Estimates, from a fitted model

Columns: ML-estimated total thermal conductivity [W/(m K)]; ML-estimated bulk modulus B [gigapascals]; ML-estimated volume per atom V₀ [Å³]
Cr4Ga2SnSe4S7 1.75 52 21
ordered Mg0.5Cd3.5In6S13 2.77 75 23
SiAg3P7 1.60 72 19.0
cubic Sr0.83Mg0.17Te [F-43m] 2.13 37.7 35
KAg9Te5 0.211 43.8 25
Mg0.58Cu0.42Ti2O5 2.84 165 11.0
TbBI6 0.72 11.8 39
Rb2SiCl6 0.78 12.9 27
CoAs2.87P0.05 11.1 128 17.2
Rb2AgCl3 0.58 20.2 31
Ba4CN4 1.37 43.4 22
Cs5F9Mn2 0.97 30.4 22
Mg2Si0.7Sn0.3 4.06 51 23
Cs3PrF6 0.80 27.2 24
Ag0.92Cu0.08BiS2 0.300 48.6 23
BiPS2 0.98 26.5 25
NiSb3 21.3 88 23
C0.05Si0.95 35.7 102 19.0
orthorhombic OCl [Aea2] 2.18 6.4 22
GeRhSb 9.3 133 18.9
Sr0.05Ca0.95O 12.2 112 14.1
BaNiSe4O10 1.58 39.3 15.0
SrMg(CO3)2 3.14 83 11.3
Cu0.75Ag0.2In0.07Ga0.93Te2 2.42 47.2 28
Zn0.7Mn0.3Te 3.42 42.9 29
Lu2Se3 3.08 55 27
Ag1.95Na0.05CrO4 0.86 52 14.1
Re0.57Ru0.43 [P63/mmc] 50 342 14.2
Cs3Ag5As19 0.77 25.1 28
ZnAsPd 14.2 110 16.3
Y0.1Bi1.9S3 0.74 38.9 25
AsSeBr2OF19 0.94 10.7 15.1